cubic GeTe(100)/orthorhombic TiSi(110); ML-r²SCAN+rVV10 (remark: this method failed a lab check); work of separation per unit area 1.5 J/m^2
Fm-3m GeTe(100) on Fm-3m PbSe(110); ML-r²SCAN+rVV10 (remark: this method failed a lab check); work of separation per unit area 0.6 J/m^2
tetragonal W₅Si₃(110)/cubic Si(110), coincidence cell 2; ML-r²SCAN+rVV10 (remark: this method failed a lab check); work of separation per unit area 3.4 J/m^2
cubic GaSb(110)/cubic Nb₃Sn(110); ML-r²SCAN+rVV10 (remark: this method failed a lab check); work of separation per unit area 3.1 J/m^2
rhombohedral InGaZnO₄(11-20)/orthorhombic InS(010), coincidence cell 2; ML-r²SCAN+rVV10 (remark: this method failed a lab check); work of separation per unit area 1.3 J/m^2
P63/mmc Ru(0001) on P3221 SiO2(10-10); ML-r²SCAN+rVV10 (remark: this method failed a lab check); work of separation per unit area 2.6 J/m^2
orthorhombic Ca₂SnO₄(010)/cubic K₂SiF₆(111); ML-r²SCAN+rVV10 (remark: this method failed a lab check); work of separation per unit area 0.5 J/m^2
trigonal PtSe₂(0001)/rhombohedral GeSb₂Te₄(0001); ML-r²SCAN+rVV10 (remark: this method failed a lab check); work of separation per unit area 0.3 J/m^2